Machine-learning estimates, not calculations

Formula  System  Functional  Binding energy (positive if they attract) (As_C(+1) + B_C(-1) → As_C–B_C(0)) [eV]
4H-SiC  first-neighbour pair formed by the As_C substitutional defect and the B-on-C substitution  ML-estimated HSE06  0.52